Cr2TaB2(3 2 1) surface (space group I4/mmm)
functional: ML-RPBE
adsorption energy of Cl by RPBE: -1.94 eV

Pd3Sc(1 1 1) surface (space group Pm-3m)
functional: ML-RPBE
adsorption energy of CH3 by RPBE: 0.70 eV

La3Sn2B4Ir6(0 0 1) surface (space group C2/m)
functional: ML-RPBE
adsorption energy of H by RPBE: -0.39 eV

CoBaSi(2 1 0) surface (space group P2_13)
functional: ML-DFT-r2SCAN
adsorption energy of CH3 by r2SCAN: 0.13 eV

Zr9In2SiPd6(0 1 0) surface (space group Cmcm)
functional: ML-RPBE
adsorption energy of O by RPBE: -2.00 eV

V5TlTe8(2 0 -1) surface (space group Cm)
functional: ML-DFT-r2SCAN
adsorption energy of S by r2SCAN: -0.38 eV

PrSrO4 (space group P21/c), (012) surface
functional: ML-RPBE
adsorption energy of CO by RPBE: -0.84 eV

PtMnTaS4O2(0 0 1) surface (space group Cm)
functional: ML-RPBE
adsorption energy of C by RPBE: 4.03 eV

Pd3CoGe4(0 1 2) surface (space group P2_1/m)
functional: ML-RPBE
adsorption energy of H by RPBE: -0.05 eV

scandium disilicate (Sc2Si2O7) (space group P-1), (0 1 0) face
functional: ML-RPBE
adsorption energy of OH by RPBE: 1.75 eV

PtCuGe2O7(1 3 1) surface (space group Cmmm)
functional: an ML model of the study of adsorption in HSE06 (starting from r2SCAN's structures)
adsorption energy of OH by HSE06: 0.76 eV

Y2MnBBi(0 1 0) surface (space group Cmce)
functional: ML-DFT-r2SCAN
adsorption energy of H2O by r2SCAN: -0.90 eV

SbSnO3(1 0 3) surface (space group Pnma)
functional: ML-RPBE
adsorption energy of CO by RPBE: -0.09 eV

VU2K2Se6(1 0 1) surface (space group C2/m)
functional: an ML model of the study of adsorption in HSE06 (starting from r2SCAN+rVV10's structures)
adsorption energy of CO by HSE06: -0.59 eV

Dy6PbS4(0 0 1) surface (space group C2/m)
functional: ML-RPBE
adsorption energy of N by RPBE: -2.20 eV

Ga2Zn2Sr3P8(2 0 -1) surface (space group C2/c)
functional: an ML model of the study of adsorption in HSE06 (starting from r2SCAN's structures)
adsorption energy of CO by HSE06: -0.45 eV

Sc3N(10-17) surface (space group R-3m)
functional: ML-DFT-r2SCAN
adsorption energy of S by r2SCAN: -3.88 eV

PaY3Rb4S8(11-20) surface (space group R-3m)
functional: ML-RPBE
adsorption energy of HCOO by RPBE: -2.70 eV

TaAsO4(0 1 0) surface (space group Pnna)
functional: an ML model of the study of adsorption in HSE06 (starting from r2SCAN's structures)
adsorption energy of H by HSE06: 1.10 eV

GaPd5Sb(1 0 2) surface (space group P2_12_12)
functional: ML-RPBE
adsorption energy of C by RPBE: 3.11 eV

Au6Pd18Cr2Ti9N(0 1 2) surface (space group P2_1/m)
functional: ML-RPBE
adsorption energy of H by RPBE: -0.42 eV

zinc-blende Sn0.5Ge0.5(1 0 0) surface
functional: ML-RPBE
adsorption energy of CO by RPBE: -0.34 eV

La4PNTe2 (space group P2/m), (131) surface
functional: ML-DFT-r2SCAN
adsorption energy of COOH by r2SCAN: -2.00 eV

GaLa4Ge3(0 0 1) surface (space group Pmm2)
functional: ML-RPBE
adsorption energy of N by RPBE: -0.83 eV

Ir2NbZrCa(0 0 1) surface (space group I-4m2)
functional: ML-DFT-r2SCAN
adsorption energy of F by r2SCAN: -2.76 eV

Sc3Pt4Mn(1 1 4) surface (space group I4/mmm)
functional: ML-DFT-r2SCAN
adsorption energy of NH3 by r2SCAN: -1.06 eV

ScNi(1 1 0) surface (space group I4_1/amd)
functional: ML-RPBE
adsorption energy of S by RPBE: -2.72 eV

Sn3Au4MgLa2(0 0 1) surface (space group P-4m2)
functional: an ML model of the study of adsorption in HSE06 (starting from r2SCAN's structures)
adsorption energy of CO by HSE06: -0.73 eV

NPdAs(10-10) surface (space group P-62m)
functional: ML-DFT-r2SCAN
adsorption energy of H2O by r2SCAN: -0.53 eV

GaCu2P(0 1 1) surface (space group Pmn2_1)
functional: an ML model of the study of adsorption in HSE06+D4 (starting from r2SCAN's structures)
adsorption energy of CO by HSE06+D4: -0.61 eV

IrCo3N(1 0 0) surface (space group Pm-3m)
functional: an ML model of the study of adsorption in HSE06+D4 (starting from r2SCAN's structures)
adsorption energy of Cl by HSE06+D4: -1.47 eV

AuCoFe(1 1 1) surface (space group Fmmm)
functional: ML-DFT-r2SCAN
adsorption energy of CH3 by r2SCAN: 0.41 eV